Machine-learning estimates, not calculations

ML-estimated r2SCAN+rVV10 run on I4/mmm VNi3(112) on I4/mmm TiAl3(101) finished: ideal work of separation = 4.13 J/m2
ML-estimated r2SCAN+rVV10 run on α2-Ti3Al(0001) grown on hexagonal Ti(10-10) finished: ideal work of separation = 4.2 J/m2